* monoclinic Sc$_8$CoAu$_2$ in C2/m, no. 12: ML-DFT-r2SCAN hydrostatic bulk modulus 80 GPa
* monoclinic K$_3$LiMo$_2$O$_8$ in C2/c, no. 15: ML-DFT-r2SCAN hydrostatic bulk modulus 30 GPa
* monoclinic SrCaAl$_2$Ga$_2$O$_8$ in P2$_1$, no. 4: ML-DFT-r2SCAN hydrostatic bulk modulus 95 GPa
* hexagonal Al$_5$AgAu$_3$ in P6$_3$/mcm, no. 193: ML-DFT-r2SCAN hydrostatic bulk modulus 115 GPa
* orthorhombic SrMg$_4$N$_6$ in Cmcm, no. 63: ML-DFT-r2SCAN hydrostatic bulk modulus 97 GPa
* tetragonal IrPt$_4$Cu$_3$ in I4/mmm, no. 139: ML-DFT-r2SCAN hydrostatic bulk modulus 239 GPa
* tetragonal BaSn$_2$S$_3$ in P4$_1$2$_1$2, no. 92: ML-DFT-r2SCAN hydrostatic bulk modulus 30 GPa
* orthorhombic lanthanum arsenate in Pnma, no. 62: ML-DFT-r2SCAN hydrostatic bulk modulus 99 GPa
* tetragonal Ca$_{10}$Al$_{15}$In$_3$Ir$_{10}$O$_2$ in P4/nmm, no. 129: ML-DFT-r2SCAN hydrostatic bulk modulus 78 GPa
* tetragonal Ta$_3$Si$_4$ in I4/mmm, no. 139: ML-DFT-r2SCAN hydrostatic bulk modulus 202 GPa
* Sr2CoRhO6 in P-1: ML-r²SCAN+U hydrostatic bulk modulus 157 GPa
* rhombohedral CuZn$_2$GaS$_4$ in R3m, no. 160: ML-DFT-r2SCAN hydrostatic bulk modulus 77 GPa
* trigonal MgZnPdF$_6$ in P-31c, no. 163: ML-DFT-r2SCAN hydrostatic bulk modulus 98 GPa
* C2H3CsN8O2 in P-1: ML-r²SCAN+rVV10 hydrostatic bulk modulus 20 GPa
* Y2Ti2O5Se2 in I4/mmm: ML-DFT-r2SCAN hydrostatic bulk modulus 91 GPa
* tetragonal Ag$_2$LaAlTe$_4$ in I-4, no. 82: ML-r²SCAN+rVV10 hydrostatic bulk modulus 42 GPa
* rhombohedral Si$_2$MnCr$_3$S$_8$ in R-3m, no. 166: ML-DFT-r2SCAN hydrostatic bulk modulus 85 GPa
* monoclinic KCrO$_3$(IO$_3$) in P2$_1$/c, no. 14: ML-r²SCAN+rVV10 hydrostatic bulk modulus 27 GPa
* orthorhombic Y$_2$Ga in Pnma, no. 62: ML-DFT-r2SCAN hydrostatic bulk modulus 57 GPa
* hexagonal Sr$_3$Te$_2$O$_9$ in P6$_3$/mmc, no. 194: ML-DFT-r2SCAN hydrostatic bulk modulus 81 GPa
* hexagonal La$_8$Pt in P-62m, no. 189: ML-DFT-r2SCAN hydrostatic bulk modulus 27 GPa
* orthorhombic FeIn$_5$ in Pbca, no. 61: ML-DFT-r2SCAN hydrostatic bulk modulus 51 GPa
* monoclinic SmDySn$_2$O$_7$ in Pm, no. 6: ML-DFT-r2SCAN hydrostatic bulk modulus 183 GPa
* monoclinic InSbS$_4$ in P2/m, no. 10: ML-r²SCAN+rVV10 hydrostatic bulk modulus 26 GPa